Learned estimates of DFT results for real and hypothetical materials:

ML-r²SCAN+rVV10 with HSE06 band edges predicts that Oᵢ in monoclinic Mg₂CdO₃ (Cc, no. 9) (under the most favorable growth conditions for the defect) (remark: further charges may be stable) has a defect formation energy with EF halfway between the VBM and CBM of 2.66 eV.

an ML model of the study of a defect (r²SCAN+rVV10, against HSE06's band edges) predicts that Na_Ca in orthorhombic CaBi₂O₅ (Pbca, no. 61) (remark: further charges may be stable) has an E_f(defect) at EF = (EV + EC)/2 for the most favorable chemical potentials of 0.81 eV.

an ML model of the study of a defect (r²SCAN, against HSE06's band edges) gives Hᵢ in tetragonal Li₂BaSnS₄ (I4̄2m, no. 121) (remark: further charges may be stable) an E_f(defect) at EF = (EV + EC)/2 for the most favorable chemical potentials of 1.47 eV.

ML-r²SCAN with HSE06 band edges gives Fe on Ga's site in RuGa2 (Fddd) (in the growth that favours it most) (remark: further charges may be stable) a defect formation energy with EF halfway between the VBM and CBM of 0.60 eV.

ML-r²SCAN+rVV10 with HSE06 band edges predicts that V_Se in rhombohedral ordered MnTe₀.₅Se₀.₅ (R3m, no. 160) (under the most favorable growth conditions for the defect) (remark: further charges may be stable) has a defect formation energy with EF halfway between the VBM and CBM of 2.26 eV.

an ML model of the study of a defect (r²SCAN+rVV10, against HSE06's band edges) predicts that Hᵢ in monoclinic Na₃Li₄Ag₂As₃ (Cc, no. 9) (remark: further charges may be stable) has an E_f(defect) at EF = (EV + EC)/2 for the most favorable chemical potentials of 1.39 eV.

ML-r²SCAN with HSE06 band edges gives W_Ta in cubic BaTaF₇ (Pa3̄, no. 205) (under the most favorable growth conditions for the defect) (remark: further charges may be stable) a defect formation energy with EF halfway between the VBM and CBM of -0.76 eV.

ML-r²SCAN with HSE06 band edges predicts that Sn_Bi in monoclinic Ba₂Bi₂O₅ (P2₁/c, no. 14) (under the most favorable growth conditions for the defect) (remark: further charges may be stable) has a defect formation energy with EF halfway between the VBM and CBM of 1.17 eV.

ML-r²SCAN with HSE06 band edges gives Sᵢ in orthorhombic Ba₂ZnS₃ (Pnma, no. 62) (under the most favorable growth conditions for the defect) (remark: further charges may be stable) a defect formation energy with EF halfway between the VBM and CBM of 1.15 eV.

an ML model of the study of a defect (r²SCAN, against HSE06's band edges, with one trapped carrier's self-interaction removed) gives Pr_Cd in tetragonal ordered Cd₀.₅Zn₀.₅S (P4̄m2, no. 115) (remark: further charges may be stable) an E_f(defect) at EF = (EV + EC)/2 for the most favorable chemical potentials of 0.91 eV.

an ML model of the study of a defect (r²SCAN, against HSE06's band edges) gives P on S's site in Y2Zn2S5 (C2/c) (remark: further charges may be stable) an E_f(defect) at EF = (EV + EC)/2 for the most favorable chemical potentials of 1.23 eV.

ML-r²SCAN with HSE06 band edges gives Pt_Sc in orthorhombic ordered Sc₀.₅Al₀.₅N (Pmc2₁, no. 26) (under the most favorable growth conditions for the defect) (remark: further charges may be stable) a defect formation energy with EF halfway between the VBM and CBM of 4.37 eV.

an ML model of the study of a defect (r²SCAN, against HSE06's band edges, with one trapped carrier's self-interaction removed) gives Auᵢ in cubic ordered Mg₀.₇₅Cd₀.₂₅S (P4̄3m, no. 215) (remark: further charges may be stable) an E_f(defect) at EF = (EV + EC)/2 for the most favorable chemical potentials of 1.55 eV.

ML-r²SCAN+rVV10 with HSE06 band edges predicts that Ti_Sb in orthorhombic Sb₂S₃ (Pnma, no. 62) (under the most favorable growth conditions for the defect) (remark: further charges may be stable) has a defect formation energy with EF halfway between the VBM and CBM of 0.97 eV.

ML-r²SCAN with HSE06 band edges predicts that Sr on Ba's site in Ba4Nb2O9 (P63/m) (in the growth that favours it most) (remark: further charges may be stable) has a defect formation energy with EF halfway between the VBM and CBM of 0.12 eV.

ML-r²SCAN with HSE06 band edges predicts that H_O in monoclinic La₂MgSnO₆ (P2₁/c, no. 14) (under the most favorable growth conditions for the defect) (remark: further charges may be stable) has a defect formation energy with EF halfway between the VBM and CBM of 1.36 eV.

ML-r²SCAN with HSE06 band edges predicts that Y_Sr in monoclinic SrGa₂Ge₂O₈ (P2₁/c, no. 14) (under the most favorable growth conditions for the defect) (remark: further charges may be stable) has a defect formation energy with EF halfway between the VBM and CBM of 0.07 eV.

ML-r²SCAN with HSE06 band edges gives N_S in tetragonal AgCd₂AlS₄ (I4̄2m, no. 121) (under the most favorable growth conditions for the defect) (remark: further charges may be stable) a defect formation energy with EF halfway between the VBM and CBM of 3.25 eV.

ML-r²SCAN+rVV10 with HSE06 band edges predicts that Mg on In's site in In3AsSe6 (P-1) (in the growth that favours it most) (remark: further charges may be stable) has a defect formation energy with EF halfway between the VBM and CBM of 0.19 eV.

ML-r²SCAN with HSE06 band edges predicts that Se_O in monoclinic LuGa₃O₆ (P2₁/c, no. 14) (under the most favorable growth conditions for the defect) (remark: further charges may be stable) has a defect formation energy with EF halfway between the VBM and CBM of 2.25 eV.

ML-r²SCAN with HSE06 band edges gives V_O in tetragonal YTaO₄ (I4₁/amd, no. 141) (under the most favorable growth conditions for the defect) (remark: further charges may be stable) a defect formation energy with EF halfway between the VBM and CBM of 0.83 eV.

ML-r²SCAN with HSE06 band edges gives interstitial Hf in Ca2HfPbO6 (P-1) (in the growth that favours it most) (remark: further charges may be stable) a defect formation energy with EF halfway between the VBM and CBM of 3.12 eV.

ML-r²SCAN+rVV10 with HSE06 band edges predicts that N_Te in orthorhombic HgCd₂Te₂Se (Cmc2₁, no. 36) (under the most favorable growth conditions for the defect) (remark: further charges may be stable) has a defect formation energy with EF halfway between the VBM and CBM of 3.90 eV.

an ML model of the study of a defect (r²SCAN, against HSE06's band edges, with one trapped carrier's self-interaction removed) gives Ge_Al in monoclinic AlNbO₄ (C2/m, no. 12) (remark: further charges may be stable) an E_f(defect) at EF = (EV + EC)/2 for the most favorable chemical potentials of -0.65 eV.